Pb(001) on LaInO3(001) (orthorhombic perovskite structure)
functional: ML-r2SCAN+rVV10
remark: this method failed a lab check
interfacial work of separation: 0.63 J/m^2

Li(110)/TaN-terminated Ta₂N(1̄21̄1) interface
functional: ML-r2SCAN+rVV10
remark: this method failed a lab check
interfacial work of separation: 2.17 J/m^2

La(111)/Al-terminated LiAlO₂(101) interface
functional: ML-r2SCAN+rVV10
remark: this method failed a lab check
interfacial work of separation: 2.10 J/m^2

Co(0001)/YAlO₃(100) interface
functional: ML-r2SCAN+rVV10
remark: this method failed a lab check
interfacial work of separation: 1.45 J/m^2

Os(0001) on KCl(110) (rock salt structure)
functional: ML-r2SCAN+rVV10
remark: this method failed a lab check
interfacial work of separation: 0.51 J/m^2

Tl(0001) on Ga2O3(100) (β-gallia structure)
functional: ML-r2SCAN+rVV10
remark: this method failed a lab check
interfacial work of separation: 0.49 J/m^2

Rh(111)/TiAl-terminated Ti₃AlC(001) interface
functional: ML-r2SCAN+rVV10
remark: this method failed a lab check
interfacial work of separation: 4.89 J/m^2

Ir(001) on B-ended MoB2(0001) (rhombohedral MoB2 structure)
functional: ML-r2SCAN+rVV10
remark: this method failed a lab check
interfacial work of separation: 5.00 J/m^2

Cu(001)/AlF₃(011̄2) interface
functional: ML-r2SCAN+rVV10
remark: this method failed a lab check
interfacial work of separation: 0.43 J/m^2

Ag(001)/W₂C(101) interface
functional: ML-r2SCAN+rVV10
remark: this method failed a lab check
interfacial work of separation: 2.55 J/m^2

Pb(001)/Ca-terminated CaSnO₃(010) interface
functional: ML-r2SCAN+rVV10
remark: this method failed a lab check
interfacial work of separation: 0.49 J/m^2

La(001) on KBr(001) (rock salt structure)
functional: ML-r2SCAN+rVV10
remark: this method failed a lab check
interfacial work of separation: 0.39 J/m^2